Compound, Symmetry, System, Method, Remark, Result
hexagonal CrGe2(11-21) slab, "P6_222, No. 180", -, an ML model of the study of adsorption in HSE06 (starting from r2SCAN's structures), -, HSE06-calculated hydrogen adsorption energy ΔE_H -0.05 eV
hexagonal UFe6P4, "P-6m2, No. 187", -, ML-DFT (r2SCAN), -, bulk modulus K 140 GPa
orthorhombic RbPtPaSe3(0 4 1) slab, "Cmcm, No. 63", -, ML-r2SCAN+rVV10, -, E_surf 0.52 J/m^2
film of CuZn on a-ZrO2, -, -, ML-DFT (r2SCAN), a learned potential made the glass; this method failed a lab check, effective metal work function 3.95 eV
triclinic Ga4(BO3)4(O2), "P-1, No. 2", -, ML-hybrid DFT (HSE06), -, estimated VBM–CBM gap 5.21 eV
tetragonal RbSrIH4F14, "I-4, No. 82", -, ML-GW (G0W0 from r2SCAN), -, estimated VBM–CBM gap 8.09 eV
monolayer phosphorene contacted by Pt(111), -, -, ML-r2SCAN+rVV10 with HSE06 band edges, this method failed a lab check, φ_Bn 0.37 eV
Ta0.73Ge0.27O2.365 glass, -, -, ML-r2SCAN+rVV10, a learned potential made the glass, modulus of elasticity in tension 84 GPa
trigonal Hf6Ta3Sn4C6, "P-3m1, No. 164", -, ML-DFT (r2SCAN), without LO-TO splitting, ω_max(Γ) 670 cm-1
NaBaAs, P-6m2, Ir on Na's site, ML-hybrid DFT (HSE06), further charges may be stable, ε(+/0) − E_v 0.70 eV
amorphous V5Si51Te44, -, -, ML-r2SCAN with HSE06's shift, a learned potential made the glass; this method failed a lab check, estimated E_Tauc 1.08 eV
BaYB3O7, R32, -, ML-DFT (r2SCAN), -, hole effective mass m_p* 2.65 mₑ
MgAg on CdS(000-1), -, -, ML-DFT (r2SCAN), -, interface energy -0.61 J/m^2
trigonal Sr3MnN3, "P-31c, No. 163", -, ML-DFT-PBEsol, -, ρ(300 K) 137 μΩ cm
Lu5Si3/Si(110) Schottky contact, -, -, ML-r2SCAN with HSE06 band edges, this method failed a lab check, φ_Bn 0.34 eV
orthorhombic Ba2Sb2O5, "Pnma, No. 62", -, "ML-r2SCAN+rVV10, without spin-orbit coupling, over all directions", -, CBM effective mass 0.88 mₑ
hexagonal LaScO3(10-11) slab, "P6_3/mmc, No. 194", from the bulk band edges, ML-DFT (r2SCAN), -, valence band maximum below the vacuum level 4.61 eV
Al2VO5, C2/c, -, "ML-r2SCAN, with HSE06's ε∞", -, static ε_r 19.0
tetragonal Co2In2Si3, "P4/nmm, No. 129", "In–Si antisite pair, charge: 0", ML-DFT (r2SCAN), -, E_f (close antisite pair) 1.15 eV
orthorhombic CsKSeO3, "P2_12_12_1, No. 19", -, ML-GW (G0W0 from r2SCAN), -, estimated VBM–CBM gap 7.31 eV
BaCo2(AsO4)2, P-3, -, ML-r2SCAN+U, -, bulk modulus K 64 GPa
cubic Ca2AuBi(1 0 0) slab, "Fm-3m, No. 225", -, ML-r2SCAN+rVV10, -, valence band maximum below the vacuum level 3.38 eV
"film of crystalline AlHf on a-HfO2, interfacial oxygen 4.5 nm⁻²", -, -, ML-DFT (r2SCAN), a learned potential made the glass, rigid work of separation 3.15 J/m^2
orthorhombic Ti24Cu15Ni5Mo4, "Immm, No. 71", -, ML-DFT (r2SCAN), -, bulk modulus K 152 GPa